## La2MnNbN5 [P2_1], neutral N monovacancy, at the N-rich extreme
ML-r²SCAN results
ΔEf: 0.76 eV

## Sn2P2S6 [P2_1/c], neutral Sn monovacancy, at the Sn-rich extreme
ML-r²SCAN results
ΔEf: 1.68 eV